Estimated by a model fitted to DFT

crystal  case  functional  result
bulk hexagonal BN  substitutional Ca on the B sublattice next to O substituting for N  surrogate HSE06  complex binding energy, Ca_B(0) + O_N(+1) → Ca_B–O_N(+1) 2.53 eV
monoclinic ZrO2  nearest-neighbour pair of Ti occupying one Zr site and one Zr atom in an interstitial position  ML-predicted HSE06  binding energy evaluated at mid-gap 0.75 eV